Surrogate-model predictions

In (101) (I4/mmm) deposited on YCo5 (11-21) (P6/mmm) / ML-predicted r2SCAN+rVV10 / separation work: 2.79 J/m^2
Al3Sc(111) on B-ended ReB2(0001) (rhenium diboride structure) / ML-predicted r2SCAN+rVV10 (remark: this method has passed no lab check, and failed one on pairs that react) / ideal work of separation (W_sep): 2.51 J/m^2
Ba2TiO4 (10-1) (P21/c) deposited on ZrS3 (001) (P21/m) / ML-predicted r2SCAN+rVV10 / separation work: 0.52 J/m^2
MgPd (100) (Pm-3m) deposited on VTc (111) (Pm-3m) / ML-predicted r2SCAN+rVV10 / separation work: 3.83 J/m^2